Machine-learning estimates, not calculations

Crystal; Method; Remark; Work of separation [J/m²]
TiSi(001) covered by Co(0001); ML-estimated r2SCAN+rVV10; this method has passed no lab check, and failed one on pairs that react; 3.5
film of WC(10-10) on LaCd(110); ML-estimated r2SCAN+rVV10; -; 3.24
film of LaOS(110) on CaAgAs(10-10); ML-estimated r2SCAN+rVV10; -; 1.43
film of Pd2B(101) on Nb5Ge3(101); ML-estimated r2SCAN+rVV10; -; 3.79
film of NiGe(011) on FeNi3(110); ML-estimated r2SCAN+rVV10; -; 3.32
film of V3B4(001) on Ta3AlC2(0001); ML-estimated r2SCAN+rVV10; -; 5.13
film of Na3Sb(10-10) on ilmenite-type CaSnO3(0001); ML-estimated r2SCAN+rVV10; -; 1.01
zinc blende-structured SiC(110) covered by Cu(001); ML-estimated r2SCAN+rVV10; this method failed its lab check; 2.88
Pnma PdSi(111) on Pm-3m AuZn(100); ML-estimated r2SCAN+rVV10; -; 2.42
film of Pd20Te7(01-12) on LaSF(101); ML-estimated r2SCAN+rVV10; this method failed a lab check: work of separation; 1.07
film of Rh(111) on ThGe(100); ML-estimated r2SCAN+rVV10; -; 3.77
film of LaCu2(10-11) on WSe2(0001); ML-estimated r2SCAN+rVV10; this method failed a lab check: work of separation; 0.89
film of Pt2B(10-10) on CuGaS2(101); ML-estimated r2SCAN+rVV10; this method failed a lab check: work of separation; 1.28
film of cubic GaN(111)A on ScCl3(0001); ML-estimated r2SCAN+rVV10; -; 1.37
P63/mmc Zr(10-10) on Pm-3m PdCu3(100); ML-estimated r2SCAN+rVV10; -; 3.91
Cmcm TiSi2(010) on Fd-3m Y2Ti2O7(100); ML-estimated r2SCAN+rVV10; this method failed a lab check: work of separation; 1.62